Estimates for ideal, clean interfaces

## B27-TiB (001)/tetragonal BaS3 (001) stack
ML-r2SCAN+rVV10 results
remark: this method failed a lab check: work of separation
interfacial work of separation: 2.96 J m-2

## Mg(0001) on TiAl-ended Ti3AlC(111) (antiperovskite structure)
ML-r2SCAN+rVV10 results
remark: this method has passed no lab check, and failed one on pairs that react
interfacial work of separation: 2.21 J m-2

## cubic YN (100)/spinel Co3O4 (100) stack
ML-r2SCAN+rVV10 results
interfacial work of separation: 2.67 J m-2

## L12 VRh3 (100)/orthorhombic Ru5Si3 (010) stack
ML-r2SCAN+rVV10 results
interfacial work of separation: 5.17 J m-2

## monoclinic LaNbO4 (010)/hexagonal WS2 (0001) stack
ML-r2SCAN+rVV10 results
interfacial work of separation: 0.35 J m-2

## P-6m2 NbN(10-11) on Im-3m K(100)
ML-r2SCAN+rVV10 results
interfacial work of separation: 0.75 J m-2

## orthorhombic YSi (001)/γ′-Cu3Al (021) stack
ML-r2SCAN+rVV10 results
interfacial work of separation: 2.22 J m-2